Estimates, from a fitted model

Columns: ML-estimated band gap [eV]; ML-estimated formation enthalpy [eV/atom]; ML-estimated average volume per atom [Å³]; ML-estimated compression modulus [GPa]
Na1.8Ca1.2CdSb2 is 0.92 -0.69 27.9 34.4
Mo2CsH3O6 is 2.41 -1.68 13.78 34.1
Rb0.85K0.15TbZnTe3 is 1.72 -1.22 34.0 22.0
As2K2La2S9 is 2.62 -1.27 26.3 25.0
Lu2S2.25O0.75 is 3.21 -2.75 19.56 97
GaZnTeP is 2.00 -0.52 23.9 68
Tl3Y13S21 is 2.25 -2.13 24.0 64
CsAlGeSe4 is 2.58 -0.97 31.4 17.5
SnO1.3S0.7 is 2.58 -1.41 16.22 72
DyMn0.99Cr0.01PO is 0.81 -2.18 16.04 89
GaLa4SbS9 (Aea2) is 2.35 -1.84 24.2 56
Mo0.2W0.8S2 is 2.08 -0.91 17.73 57
MoNaCl6 is 1.52 -1.25 26.0 12.7
InC10Cl4N4O2 is 3.41 -0.01 19.03 9.3
K1.6Li0.4Ni4P4O15 is 4.37 -2.20 11.88 82
Zr3Nd2K2O10 is 4.90 -3.50 14.61 128
InHgSe3 is 1.45 -0.43 27.4 32.4
BiTeF is 0.70 -1.13 25.6 35.5
BaCu0.15Pd0.85I4O12 (P1) is 1.93 -0.77 16.50 31.0
Zn0.51Cd0.49S is 2.89 -0.89 22.2 68
Zn0.8Cd3.2Sb3 is 0.49 -0.08 28.1 45.6
HfY2Te5 is 0.32 -1.36 29.1 48.1
SnAg2BaSe3Te (P1) is 1.28 -0.77 29.1 31.6
Rb0.3Cs0.7BrO3 (R3m) is 5.41 -0.78 19.65 16.6
Rb0.11Cs0.89PbI3 is 1.85 -1.07 45.8 11.9
RbHoZnO3 is 4.36 -2.66 15.61 88
Cs0.75K0.25YbSe2 is 2.02 -1.84 30.5 39.0
AuEuCsS3 is 1.49 -1.36 27.7 27.9
Ba0.95Sr0.05Ga4O7 is 4.59 -2.46 13.83 107
Mg1.8Cd0.2Si is 0.75 -0.20 21.4 55
TeMo3O7I6 is 1.23 -1.15 25.0 21.3
Sr11P10 is 1.17 -1.21 28.4 49.3